Compound & Space group & System & Functional & Remark & Result \\
\hline
LuMoC2 & Pnma & neutral C vacancy, C-rich & ML-r2SCAN & - & formation energy 0.22 eV \\
ordered AgInTe0.5S1.5 & C2 & - & ML-r²SCAN and r²SCAN+rVV10 & - & static dielectric constant 10.5 \\
C26H24Cl6N2O2Mn & P-1 & - & ML-r²SCAN+rVV10 & - & hole mass 25.5 m_e \\
Ca9Mg2BiAsO15 & P-1 & (001) surface, from the bulk band edges & ML-HSE06 & - & ionization potential 4.47 eV \\
Ca2OSe & P6_3/mcm & temperature: 300 & ML-r2SCAN & - & mean lattice thermal conductivity with one isotope of each element at 300 K by the Boltzmann equation in r2SCAN 5.9 W/(m K) \\
AuSbBr8 & P-1 & - & ML-r²SCAN+rVV10 & - & predicted band gap 1.05 eV \\
Ge3C3Sb2 & P4mm & - & ML-r2SCAN & without LO-TO splitting & highest zone-center phonon 1106 cm-1 \\
La2GeAgAs2O2 & P21/m & - & ML-HSE06 & - & predicted band gap 0.00 eV \\
Ni4Sr2As3 & I-4m2 & - & ML-r2SCAN & - & formation energy -0.69 eV/atom \\
ZnSnGe2O6 & C2/c & - & ML-HSE06, on the structure from r²SCAN+U & - & electronic permittivity 3.65 \\
AlAs1−xPx (x = 0.0625)–Al0.25Ga0.75As0.6875P0.3125 heterointerface, coherently strained to (001)-oriented GaAs & - & - & ML-HSE06 + spin-orbit coupling & this method failed a lab check & electron barrier from the first layer into the second 0.23 eV \\
(210)-oriented PdGeAs2 surface & Pbcn & - & ML-RPBE & - & adsorption energy of H by RPBE -0.08 eV \\